These calculated values have been blurred a little, so none is exact

approximate HSE06 run on silicon, one O atom in an interstitial position directly beside Te substituting for Si finished: binding energy of the neutral pair = 0.28 eV
approximate HSE06 run on alpha-Al2O3 (R-3c), N replacing an O atom beside substitutional C on the O sublattice finished: energy released by the reaction C_O(-1) + N_O(-1) → C_O–N_O(-2) = -0.37 eV
approximate HSE06 run on monoclinic HfO2, first-neighbour pair formed by Sc occupying one Hf site and the Ti-on-Hf substitution finished: binding energy (positive if they attract) (Sc_Hf(-1) + Ti_Hf(0) → Sc_Hf–Ti_Hf(-1)) = 0.09 eV
approximate HSE06 run on wurtzite GaN, Si in place of one Ga atom beside substitutional Mn on the Ga sublattice finished: pair binding energy (Mn_Ga(+1) + Si_Ga(+1) → Mn_Ga–Si_Ga(+2)) = 0.13 eV
approximate HSE06 run on monoclinic ZrO2 (P21/c), substitutional germanium on the zirconium sublattice next to titanium on the zirconium site (remark: the host may rearrange around Ge_Zr–Ti_Zr(+2)) finished: energy released by the reaction Ge_Zr(+1) + Ti_Zr(+1) → Ge_Zr–Ti_Zr(+2) = 0.06 eV